Task: estimate the ML-HSE06 result for CaPaF6 (space group P-31m, trigonal).
Answer: estimated band gap 3.41 eV